formula & symmetry & system & theory & result \\
\hline
Ba3NbO6Rb & #167 & at T = 300 K & ML-r2SCAN & κL (isotopically pure) 2.59 W/m·K \\
CaGdO4Y & #1 & at T = 300 K & ML-r2SCAN & κL (isotopically pure) 5.5 W/m·K \\
langasite-type Al3NbO14Si2Sr3 & - & temperature: 300 & ML-r2SCAN & directionally averaged lattice thermal conductivity κl at 300 K for a monoisotopic composition (Peierls–Boltzmann equation, r2SCAN) 2.71 W/m·K \\
Zn(IO3)2 & P21 & at 300 K & ML-r2SCAN & κL (isotopically pure) 1.67 W/m·K \\
CsP2Se4 & P-1 & - & ML-r2SCAN+rVV10 & directionally averaged lattice thermal conductivity κl at 300 K for a monoisotopic composition (Peierls–Boltzmann equation, r2SCAN) 0.48 W/m·K \\
AgAsO3 & R-3 & at 300 K & ML-r2SCAN & κL (isotopically pure) 3.21 W/m·K \\
Cd3Lu2S4Se9Zn6 & #9 & - & ML-r2SCAN+rVV10 & directionally averaged lattice thermal conductivity κl at 300 K for a monoisotopic composition (Peierls–Boltzmann equation, r2SCAN) 2.25 W/m·K \\
IrS2 & C2/m & at 300 K & ML-r2SCAN+rVV10 & κL (isotopically pure) 39 W/m·K \\